Estimated by a model fitted to DFT

Q: What does ML-predicted r²SCAN+rVV10 give for monoclinic ZrO2(111)/CaZnF4(112)?
A: The work of separation is 1.3 J/m².

Q: What does ML-predicted r²SCAN+rVV10 give for Pm-3m SrTl(111) on Pm-3m YPt3(111)?
A: The work of separation is 2.7 J/m².

Task: estimate the ML-predicted r²SCAN+rVV10 result for LaCuO3(01-12)/VIr3(100).
Answer: work of separation 5.8 J/m²

Task: estimate the ML-predicted r²SCAN+rVV10 result for Cu(110)/Zr(0001).
Answer: work of separation 3.6 J/m²

Q: What does ML-predicted r²SCAN+rVV10 give for Cu6Sn5(100)/Nb3Ge(110)?
A: The work of separation is 3.5 J/m².

Task: estimate the ML-predicted r²SCAN+rVV10 result for Si2N2O(110)/Lu2WO6(001).
Answer: work of separation 2.1 J/m²

Q: What does ML-predicted r²SCAN+rVV10 give for TiSi(110)/LuRh2(110)?
A: The work of separation is 4.5 J/m².

Q: What does ML-predicted r²SCAN+rVV10 give for InP(110)/cubic C(110)?
A: The work of separation is 1.9 J/m².

Task: estimate the ML-predicted r²SCAN+rVV10 result for P6/mmm TiB2(10-11) on Pm-3m Sr3BiN(110) (remark: this method failed a lab check: work of separation).
Answer: work of separation 1.3 J/m²

Q: What does ML-predicted r²SCAN+rVV10 give for ThTe(110)/Mg3Sb2(0001) (remark: this method failed a lab check: work of separation)?
A: The work of separation is 1.2 J/m².

Task: estimate the ML-predicted r²SCAN+rVV10 result for P6/mmm YCo5(0001) on I4/mcm Ta5Ge3(110).
Answer: work of separation 4.6 J/m²

Q: What does ML-predicted r²SCAN+rVV10 give for TiSi2(021) [Cmcm]/LuRh2(100)?
A: The work of separation is 4 J/m².